# Learned estimates of DFT results for materials that may not exist (not calculations)

formula	theory	remark	electron barrier [eV]
cubic Cu(100)/tetragonal AlInP2(100) [zincblende (110)] contact	ML-r²SCAN+rVV10 with HSE06 band edges	this method failed a lab check	1.00
C2/m CuAl(001) on Cmcm Ta3N5(110)	ML-r²SCAN+rVV10 with HSE06 band edges	this method failed a lab check	0.18
P63/mmc Co(0001) on P4/nmm WO3(001), fit 2	ML-r²SCAN+rVV10 with HSE06 band edges	this method failed a lab check	-0.70
trigonal Ta2C(10-10)/trigonal BeF2(10-11) contact	ML-r²SCAN+rVV10 with HSE06 band edges	this method failed a lab check	3.09
tetragonal MnAl(101)/cubic Li2Te(111) contact	ML-r²SCAN+rVV10 with HSE06 band edges	this method failed a lab check	1.37
P-62m Pd2Ge(11-21) on P2/c InTaO4(010)	ML-r²SCAN+rVV10 with HSE06 band edges	this method failed a lab check	2.03
hexagonal NbAu2(11-20)/monoclinic AlGa3N4(010) [wurtzite (11-20)] contact	ML-r²SCAN+rVV10 with HSE06 band edges	this method failed a lab check	1.47
hexagonal TiSe(10-10)/cubic Lu2Ti2O7(100) contact	ML-r²SCAN+rVV10 with HSE06 band edges	this method failed a lab check	0.50
hexagonal WN(0001)/trigonal SiO2(10-10) contact	ML-r²SCAN+rVV10 with HSE06 band edges	this method failed a lab check	3.25
Fm-3m NdSe(100) on C2/m Lu2Si2O7(010)	ML-r²SCAN+rVV10 with HSE06 band edges	this method failed a lab check; 4f levels left out	1.52
P6/mmm BaAg5(11-21) on Cmc21 Mg2PN3(100)	ML-r²SCAN+rVV10 with HSE06 band edges	this method failed a lab check	3.32
TiSi2(010) [Fddd]/tetragonal TeO2(100) contact	ML-r²SCAN+rVV10 with HSE06 band edges	this method failed a lab check	1.63
cubic Pt(110)/tetragonal TeO2(110) contact	ML-r²SCAN+rVV10 with HSE06 band edges	this method failed a lab check	2.27
cubic V3Sb(111)/cubic InSb(100) contact	ML-r²SCAN+rVV10 with HSE06 band edges	this method failed a lab check	-0.03
orthorhombic ScGe2(010)/orthorhombic Bi2MoO6(110) contact	ML-r²SCAN+rVV10 with HSE06 band edges	this method failed a lab check	0.04
Immm Nb3B4(001) on R3m KBrO3(11-20), fit 2	ML-r²SCAN+rVV10 with HSE06 band edges	this method failed a lab check	1.81